* SrTa2Si4O14 (Cm): ML-r2SCAN meta-GGA static dielectric constant 11.9
* FeCo2Re6B18 (C2/m): ML-r2SCAN meta-GGA plasma frequency 2.87 eV
* BaS3O9 (P21), 300 K: ML-r2SCAN meta-GGA isotopically pure lattice thermal conductivity 0.66 W/(m K)
* Co2O3 (R-3c), (01-12) surface: ML-r²SCAN+U ionization energy 5.95 eV
* CuBr(110)/CaO(100) heterojunction, lattice match 2: ML-r²SCAN+rVV10 with HSE06 band edges valence offset (film less substrate) 0.91 eV
* BiCrBPTe6 (R-3), antisite chromium on the phosphorus sublattice (Cr_P), Δμ at the growth limit of lowest defect ΔHf: ML-r²SCAN with HSE06 band edges (remark: further charges may be stable) formation energy with Fermi level in mid gap 0.75 eV
* PrNiIn (P-62m), (30-32) surface: ML-r2SCAN meta-GGA work function 3.42 eV
* Pb(001) bonded to baryte-structured BaSO4(100): ML-r²SCAN+rVV10 (remark: this method failed a lab check) work of separation 0.27 J/m²